Values estimated by a neural network for materials that may not exist (not simulated directly):

Task: estimate the ML-r2SCAN+rVV10 result for FeNi (001) (P4/mmm) grown on Pd2Ge (10-10) (P-62m).
Answer: contact potential -0.1 eV

Q: What does ML-r²SCAN give for SnMo5W10C8 [Cmmm, #65]?
A: The size of the spin polarisation at Fermi level is 2 %.